Estimates, from a fitted model

For each compound: ML-estimated linear thermal expansion coefficient [10⁻⁶ K⁻¹]; ML-estimated volume per atom [Å³]
TaAu2 (P6/mmm, hexagonal) 10.0 16.8
Ni3GaAsO3 12.6 11.2
Tb2Nb2O7 8.3 12.6
Bi0.64Er0.36 (R-3m, rhombohedral) 14.9 29
HfAlPt2 10.3 16.4
NaYb(WO4)2 9.8 12.3
Mg2AsI3Cl4 25.6 31
Cs2WI5.57O0.43 33.5 41